Estimates for ideal, clean interfaces

{"formula": "CaFe2O4-type SrY2O4(100) covered by NiAs-type RhTe(10-11)", "xc": "ML-predicted r2SCAN+rVV10", "remark": "this method failed a lab check: work of separation", "separation work [J m⁻²]": 0.7}
{"formula": "Tl(0001) in contact with HfN(110)", "xc": "ML-predicted r2SCAN+rVV10", "remark": "this method has passed no lab check, and failed one on pairs that react", "ideal work of separation (W_sep) [J m⁻²]": 1.9}
{"formula": "cubic Rb2O(110) covered by orthorhombic Ba2ZnAs2(010)", "xc": "ML-predicted r2SCAN+rVV10", "separation work [J m⁻²]": 0.7}
{"formula": "Ni(111) in contact with Sc-terminated ScB2(0001)", "xc": "ML-predicted r2SCAN+rVV10", "remark": "this method has passed no lab check, and failed one on pairs that react", "ideal work of separation (W_sep) [J m⁻²]": 4.5}
{"formula": "cubic PbSe(111) covered by cubic InAs(111)A", "xc": "ML-predicted r2SCAN+rVV10", "separation work [J m⁻²]": 0.7}
{"formula": "rhombohedral AlF3(0001) covered by tetragonal NbPd3(112)", "xc": "ML-predicted r2SCAN+rVV10", "remark": "this method failed a lab check: work of separation", "separation work [J m⁻²]": 1.1}
{"formula": "orthorhombic BaCO3(001) covered by B2 ThTe(110)", "xc": "ML-predicted r2SCAN+rVV10", "remark": "this method failed a lab check: work of separation", "separation work [J m⁻²]": 0.9}
{"formula": "cubic NbC(100) covered by rutile-type IrO2(100)", "xc": "ML-predicted r2SCAN+rVV10", "separation work [J m⁻²]": 2.9}
{"formula": "CrB-type NiB(010) covered by α-Co2Si(001)", "xc": "ML-predicted r2SCAN+rVV10", "separation work [J m⁻²]": 3.3}
{"formula": "hexagonal Dy(0001) covered by hexagonal Tm(0001)", "xc": "ML-predicted r2SCAN+rVV10", "separation work [J m⁻²]": 2.4}
{"formula": "cubic LaMg(110) covered by tetragonal Ir3Si(110)", "xc": "ML-predicted r2SCAN+rVV10", "separation work [J m⁻²]": 4.2}
{"formula": "cubic Laves phase NdMg2(100) covered by hexagonal PdTe(10-10)", "xc": "ML-predicted r2SCAN+rVV10", "separation work [J m⁻²]": 2.3}